| formula | symmetry | case | method | Em [eV] |
|---|---|---|---|---|
| cubic CuSi2 | Fm-3m, No. 225 | interstitial Si (Si_i) diffusion, path: the easiest | ML-r2SCAN on a learned potential's paths | 0.41 |
| orthorhombic Sr11YAgPo2Se11 | Cmcm, No. 63 | Ag vacancy diffusion, ion charge: 1, path: the easiest | ML-r2SCAN+rVV10 on a learned potential's paths | 1.47 |
| monoclinic Tl2Ta8O21 | C2/m, No. 12 | interstitial Tl (Tl_i) diffusion, ion charge: 1, path: the easiest | ML-r2SCAN on a learned potential's paths | 1.22 |
| hexagonal beryllium sulfide | P63mc, No. 186 | interstitial Be (Be_i) diffusion, ion charge: 2, path: the easiest | ML-r2SCAN on a learned potential's paths | 0.60 |
| monoclinic CsRbHfO3 | P21/m, No. 11 | Hf vacancy diffusion, ion charge: 2, path: the easiest | ML-HSE06 on a learned potential's paths | 1.93 |
| Ca5MnS6 | C2/m | S migration by the interstitial mechanism, path: the easiest | ML-r2SCAN+rVV10 on a learned potential's paths | 0.54 |
| monoclinic arsenic pentoxide | C2/c, No. 15 | O vacancy diffusion, ion charge: -2, path: the easiest | ML-r2SCAN on a learned potential's paths | 1.25 |
| cubic Zn6Ga2O | Fm-3m, No. 225 | interstitial Zn (Zn_i) diffusion, path: the easiest | ML-r2SCAN on a learned potential's paths | 0.10 |
| hexagonal Y21Ga7Ge2Se3S42 | P63/mcm, No. 193 | S vacancy diffusion, ion charge: -2, path: the easiest | ML-r2SCAN+rVV10 on a learned potential's paths | 1.32 |
| Bi2OS2 | Immm | Bi migration by the vacancy mechanism, charge: 3, path: the easiest | ML-r2SCAN+rVV10 on a learned potential's paths | 0.82 |
| MgPtAu2 | P4 | Au migration by the vacancy mechanism, path: the easiest | ML-r2SCAN on a learned potential's paths | 0.95 |
| trigonal In2MoO3 | P3, No. 143 | interstitial O (O_i) diffusion, path: the easiest | ML-r2SCAN on a learned potential's paths | 0.89 |
| monoclinic SnHf2O6 | C2/c, No. 15 | interstitial Sn (Sn_i) diffusion, ion charge: 2, path: the easiest | ML-r2SCAN on a learned potential's paths | 1.31 |
| hexagonal HfSc3 | P63/mmc, No. 194 | Sc vacancy diffusion, path: the easiest | ML-r2SCAN on a learned potential's paths | 0.70 |
| monoclinic PbCdO2(OH)2 | P21/c, No. 14 | O vacancy diffusion, ion charge: -2, path: the easiest | ML-r2SCAN on a learned potential's paths | 0.83 |
| monoclinic BaSrSi3O8 | P21/c, No. 14 | Sr vacancy diffusion, ion charge: 2, path: the easiest | ML-HSE06 on a learned potential's paths | 1.94 |
| tetragonal dicobalt phosphide | I4/mcm, No. 140 | Co vacancy diffusion, path: the easiest | ML-r2SCAN on a learned potential's paths | 1.46 |
| tetragonal TaTiN | P4/nmm, No. 129 | N vacancy diffusion, path: the easiest | ML-r2SCAN on a learned potential's paths | 2.74 |
| cubic Sc2Sn2O7 | Fd-3m, No. 227 | O vacancy diffusion, ion charge: -2, path: the easiest | ML-r2SCAN on a learned potential's paths | 0.65 |
| monoclinic Ca2BeO3 | C2/c, No. 15 | Be vacancy diffusion, ion charge: 2, path: the easiest | ML-HSE06 on a learned potential's paths | 2.15 |
| Ba5Ta4O15 | P-3c1 | Ba migration by the vacancy mechanism, charge: 2, path: the easiest | ML-HSE06 on a learned potential's paths | 0.85 |
| hexagonal La5Y10Si6Ge3 | P63/mcm, No. 193 | Y vacancy diffusion, path: the easiest | ML-r2SCAN on a learned potential's paths | 1.22 |
| triclinic La3Sb3PO11 | P-1, No. 2 | O vacancy diffusion, ion charge: -2, path: the easiest | ML-r2SCAN on a learned potential's paths | 0.61 |
| IrC | Fm-3m | C migration by the interstitial mechanism, path: the easiest | ML-r2SCAN on a learned potential's paths | 0.97 |